* C₁₂H₂₀CoN₂O₁₂ [No. 2]: ML-HSE06 optical dielectric constant 2.67
* arsenic(III) sulfide [No. 13]: ML-r2SCAN clamped-ion permittivity ε_∞ computed with the r2SCAN functional 6.58